| Crystal | Functional | Interface energy [J/m2] |
|---|---|---|
| LaC2 on BeTe(001) | ML-r2SCAN meta-GGA | -0.63 |